Estimates, from a fitted model

# ML-estimated Debye temperature [kelvin]; ML-estimated thermal conductivity [W/(cm K)]; ML-estimated volume per atom [Å³]
Ga3AgLa | 295 0.284 20.4
SiZrCo | 453 0.081 14.81
Ga3Nb3Be2Ge6C | 412 0.142 15.24
V2Te0.24Se3.76Br0.85 | 186 0.0116 23.3
tetragonal Pd2NaAs2 (I4/mmm) | 242 0.250 18.41
HgH3Cl5 | 128 0.0069 20.7
Ce0.75Pr0.25Sc0.88Sb | 233 0.0233 27.8
Sn6Ti6Y | 372 0.060 20.2